# Values estimated by a neural network for possibly hypothetical materials

[ML-r²SCAN+rVV10 with HSE06 band edges] Au(001) on V2O5(001) (shcherbinaite structure): Ec − EF at the interface = 0.6 eV
[ML-r²SCAN+rVV10 with HSE06 band edges] Ce(001) on top of LaAlO3(10−14): Ec − EF at the interface = 0.8 eV
[ML-r²SCAN+rVV10 with HSE06 band edges] Pt(111) on top of Na2O(111): Ec − EF at the interface = 2.7 eV
[ML-r²SCAN+rVV10 with HSE06 band edges] Ag(111) on top of CeO2(111): Ec − EF at the interface = 0.8 eV
[ML-r²SCAN+rVV10 with HSE06 band edges] Cr(110) on top of Al-terminated LiAlO2(101): Ec − EF at the interface = 2.7 eV
[ML-r²SCAN+rVV10 with HSE06 band edges] Ru(0001) on top of LaAlO3(11−20): Ec − EF at the interface = 1.8 eV
[ML-r²SCAN+rVV10 with HSE06 band edges] Sb(0001) on top of LaOCl(001): Ec − EF at the interface = 2.0 eV
[ML-r²SCAN+rVV10 with HSE06 band edges] TiN(001) on Y2Si2O7(111) (thortveitite structure): Ec − EF at the interface = 1.6 eV
[ML-r²SCAN+rVV10 with HSE06 band edges] TiN(001) on top of LaInO3(001): Ec − EF at the interface = 0.9 eV
[ML-r²SCAN+rVV10 with HSE06 band edges] Cu(001) on LaGaO3(010) (orthorhombic perovskite structure): Ec − EF at the interface = 2.8 eV
[ML-r²SCAN+rVV10 with HSE06 band edges] Ga(010) on top of Al-terminated LiAlO2(101): Ec − EF at the interface = 2.9 eV
[ML-r²SCAN+rVV10 with HSE06 band edges] Pd(111) on ZnAl2O4(001) (spinel structure): Ec − EF at the interface = 3.2 eV
[ML-r²SCAN+rVV10 with HSE06 band edges] Al(111) on GeO2(0001) (quartz structure): Ec − EF at the interface = 0.3 eV
[ML-r²SCAN+rVV10 with HSE06 band edges] Fe(110) on top of Y2Si2O7(111): Ec − EF at the interface = 2.2 eV
[ML-r²SCAN+rVV10 with HSE06 band edges] CuZn(110) on LaGaO3(120) (orthorhombic perovskite structure): Ec − EF at the interface = 2.4 eV
[ML-r²SCAN+rVV10 with HSE06 band edges] Al(001) on top of Sc2Si2O7(111): Ec − EF at the interface = 1.6 eV
[ML-r²SCAN+rVV10 with HSE06 band edges] Ni(111) on Y2Si2O7(111) (thortveitite structure): Ec − EF at the interface = 2.5 eV
[ML-r²SCAN+rVV10 with HSE06 band edges] V(110) on top of CaMoO4(112): Ec − EF at the interface = 0.6 eV
[ML-r²SCAN+rVV10 with HSE06 band edges] RuAl(110) on Sr-ended SrZrO3(010) (orthorhombic perovskite structure): Ec − EF at the interface = 1.8 eV
[ML-r²SCAN+rVV10 with HSE06 band edges] Cu(111) on Si2N2O(110) (sinoite structure): Ec − EF at the interface = 4.3 eV
[ML-r²SCAN+rVV10 with HSE06 band edges] Sn(100) on top of AlF3(01−12): Ec − EF at the interface = 1.6 eV
[ML-r²SCAN+rVV10 with HSE06 band edges] Mg(0001) on top of Y2SiO5(001): Ec − EF at the interface = 2.1 eV
[ML-r²SCAN+rVV10 with HSE06 band edges] Na(110) on top of baddeleyite-structured ZrO2(001): Ec − EF at the interface = 0.5 eV
[ML-r²SCAN+rVV10 with HSE06 band edges] Ni(001) on top of Mg2SiO4(100): Ec − EF at the interface = 3.3 eV
[ML-r²SCAN+rVV10 with HSE06 band edges] Nb(110) on top of CaSnO3(001): Ec − EF at the interface = 0.1 eV
[ML-r²SCAN+rVV10 with HSE06 band edges] Ag(001) on top of layered boron nitride-structured BN(0001): Ec − EF at the interface = 2.7 eV
[ML-r²SCAN+rVV10 with HSE06 band edges] Co(0001) on YTaO4(−111) (M′-fergusonite structure): Ec − EF at the interface = 1.9 eV
[ML-r²SCAN+rVV10 with HSE06 band edges] In(101) on top of CaTiO3(001): Ec − EF at the interface = 0.1 eV
[ML-r²SCAN+rVV10 with HSE06 band edges] Ir(001) on top of YAlO3(010): Ec − EF at the interface = 4.3 eV
[ML-r²SCAN+rVV10 with HSE06 band edges] Cu3Au(111) on top of YF3(001): Ec − EF at the interface = 4.6 eV
[ML-r²SCAN+rVV10 with HSE06 band edges] Ru(0001) on PbF2(110) (fluorite structure): Ec − EF at the interface = 2.4 eV
[ML-r²SCAN+rVV10 with HSE06 band edges] La(111) on top of Sr-terminated SrZrO3(101): Ec − EF at the interface = 0.7 eV